Estimated by a model fitted to DFT

compound & method & work per unit area to separate the interface into two free surfaces [J/m^2] \\
\hline
tetragonal CdZnTe$_{2}$(100) [zincblende (110)]/rhombohedral MoS$_{2}$(0001) & ML-predicted r²SCAN+rVV10 & 0.22 \\